Estimated by a model fitted to DFT

Within ML-estimated hybrid DFT (HSE06), a La-for-In substitution next to a Mn-for-Zn substitution (La$_\text{In}$–Mn$_\text{Zn}$) in monoclinic IGZO (InGaZnO$_{4}$) (P2/m) (ordered arrangement of the alloy atoms) is found to have a pair binding energy ((La$_\text{In}$-Mn$_\text{Zn}$)$^{0}$ formed from La$_\text{In}^{0}$ + Mn$_\text{Zn}^{0}$, isolated defects minus complex) of 0.04 eV. Within surrogate hybrid DFT (HSE06), a S-for-O substitution next to a Na interstitial defect (S$_\text{O}$–Na$_\text{i}$) in bixbyite indium oxide is found to have a pair binding energy ((S$_\text{O}$-Na$_\text{i}$)$^{7+}$ formed from S$_\text{O}^{6+}$ + Na$_\text{i}^{+}$, isolated defects minus complex) of -1.66 eV. A Sc-for-Si substitution next to a K interstitial defect (Sc$_\text{Si}$–K$_\text{i}$) in α-quartz silica was studied in ML-estimated hybrid DFT (HSE06), where its pair binding energy (p-type limit, E$_{F}$ = E$_{v}$, isolated defects minus complex) equals 0.46 eV. Nb on Hf's site next to Ti on Hf's site in monoclinic HfO2 (P21/c) was studied in ML-estimated hybrid DFT (HSE06), where its pair binding energy (E$_{F}$ = E$_{v}$ + E$_{g}$/2, isolated defects minus complex) equals 0.08 eV. Within surrogate hybrid DFT (HSE06), a La-for-Hf substitution next to a F interstitial defect (La$_\text{Hf}$–F$_\text{i}$) in tetragonal hafnium silicate (HfSiO$_{4}$) (I4$_{1}$/amd) is found to have a pair binding energy (neutral pair from neutral constituents, isolated defects minus complex) of 1.36 eV. A Fe-for-W substitution next to a Li interstitial defect (Fe$_\text{W}$–Li$_\text{i}$) in 2H-tungsten diselenide (P6$_{3}$/mmc) was studied in estimated hybrid DFT (HSE06), where its pair binding energy ((Fe$_\text{W}$-Li$_\text{i}$)$^{-}$ formed from Fe$_\text{W}^{2-}$ + Li$_\text{i}^{+}$, isolated defects minus complex) equals 0.93 eV. A Fe-for-Al substitution next to a Ge-for-Al substitution (Fe$_\text{Al}$–Ge$_\text{Al}$) in theta-alumina was studied in surrogate hybrid DFT (HSE06), where its pair binding energy (neutral pair from neutral constituents, isolated defects minus complex) equals 2.23 eV. An Al-for-Sn substitution next to a Na interstitial defect (Al$_\text{Sn}$–Na$_\text{i}$) in cassiterite (tin dioxide) was studied in surrogate hybrid DFT (HSE06), where its pair binding energy ((Al$_\text{Sn}$-Na$_\text{i}$)$^{0}$ formed from Al$_\text{Sn}^{-}$ + Na$_\text{i}^{+}$, isolated defects minus complex) equals 0.72 eV.